Within ML-DFT (r2SCAN), Y4NaS5 (space group I4/m) is found to have a shear modulus of 51 GPa.